At the ML-r2SCAN+U and HSE06 level, CsNiGaF6 (space group No. 74) shows an ion-clamped dielectric constant of 2.19. At the ML-r2SCAN and r2SCAN+rVV10 level, Rb3Ga3Ge2Te6 (space group No. 8) shows an ion-clamped dielectric constant of 7.71. According to ML-HSE06 hybrid DFT, Li5ScO4 (space group No. 10) has an ion-clamped dielectric constant of 3.12. At the ML-HSE06 hybrid DFT level, Ca4EuO(AcO3)3 (space group No. 8) shows an ion-clamped dielectric constant of 3.57. According to ML-HSE06 hybrid DFT, Ni7V16O48 (space group No. 2) has an ion-clamped dielectric constant of 5.59. At the ML-r2SCAN meta-GGA level, K2Li4Be2O5 (space group No. 136) shows an ion-clamped dielectric constant of 2.75. At the ML-r2SCAN meta-GGA level, Na3LiPa3NbO12 (space group No. 4) shows an ε∞ (r2SCAN) of 4.07. At the ML-r2SCAN and r2SCAN+rVV10 level, Y6SnTe10 (space group No. 52) shows an ion-clamped dielectric constant of 9.6. At the ML-HSE06, on the structure from r2SCANh level, Ba2SrSeO6 (space group No. 148) shows a high-frequency dielectric constant (HSE06) of 3.56. According to ML-r2SCAN meta-GGA, Si2BPb4Se9 (space group No. 70) has an ε∞ (r2SCAN) of 8.8. At the ML-HSE06 hybrid DFT level, BaFe2(PO4)2 (space group No. 148) shows an ion-clamped dielectric constant of 3.13. According to ML-r2SCAN meta-GGA, Li2ZrSe2S (space group No. 71) has an ion-clamped dielectric constant of 8.4. At the ML-r2SCAN meta-GGA level, La4Y2Te3Se6 (space group P4/nbm) shows an ion-clamped dielectric constant of 8.5. According to ML-r2SCAN+U, Ba3SeO6 (space group P21/c) has an ion-clamped dielectric constant of 3.88. At the ML-r2SCAN meta-GGA level, LiLaW2O8 (space group No. 2) shows an ion-clamped dielectric constant of 3.94. At the ML-r2SCAN meta-GGA level, GeRuO4 (space group No. 63) shows an ion-clamped dielectric constant of 6.71. At the ML-HSE06 hybrid DFT level, Sr3MoO6 (space group No. 1) shows an ion-clamped dielectric constant of 3.80. According to ML-r2SCAN and r2SCAN+rVV10, Zn3Ga6Te4S8 (space group No. 5) has an ion-clamped dielectric constant of 6.75. According to ML-HSE06 hybrid DFT, Cs2RbTiF6 (space group No. 71) has an ion-clamped dielectric constant of 2.18. At the ML-HSE06 hybrid DFT level, Na4Dy3YS8 (space group No. 33) shows an ion-clamped dielectric constant of 4.75. According to ML-HSE06 hybrid DFT, InAl7N8 (space group No. 121) has an ion-clamped dielectric constant of 4.39. At the ML-HSE06 hybrid DFT level, RbZnPO4 (space group No. 143) shows an ion-clamped dielectric constant of 2.40. According to ML-r2SCAN meta-GGA, Ca4Mg9Nb11N27 (space group No. 9) has an ion-clamped dielectric constant of 7.78. At the ML-HSE06 hybrid DFT level, KHgSbSe3 (space group No. 15) shows an ion-clamped dielectric constant of 6.83. According to ML-r2SCAN meta-GGA, Na2Be5Ge3O12 (space group No. 82) has an ion-clamped dielectric constant of 2.83. According to ML-PBEsol+U, Hg6Ni5O15 (space group No. 155) has an ion-clamped dielectric constant of 10.8. At the ML-r2SCAN meta-GGA level, Sr3GaN3 (space group P63/m) shows an ε∞ (r2SCAN) of 5.96. According to ML-r2SCAN meta-GGA, InGa2AlO6 (space group No. 60) has an ion-clamped dielectric constant of 3.70. At the ML-HSE06, on the structure from r2SCAN+rVV10 level, SbScSe3 (space group No. 33) shows a high-frequency dielectric constant (HSE06) of 9.9. At the ML-HSE06, on the structure from r2SCAN+U level, MgNi2B2O6 (space group No. 182) shows a high-frequency dielectric constant (HSE06) of 3.36. At the ML-r2SCAN meta-GGA level, PaAsO5 (space group C2/c) shows an ε∞ (r2SCAN) of 3.73. At the ML-r2SCAN and r2SCAN+rVV10 level, Ho4Al3Cu3Sn3Se12S6 (space group No. 15) shows an ion-clamped dielectric constant of 8.02.